Calculated results with some random noise added

According to approximate hybrid DFT (HSE06), a Si-for-Ga substitution neighboring a S-for-As substitution in zinc-blende gallium arsenide in #216 has a pair binding energy ((S(As)–Si(Ga))⁰ from S(As)⁺ + Si(Ga)⁺ + 2 e⁻, > 0 is attractive) of 0.38 eV.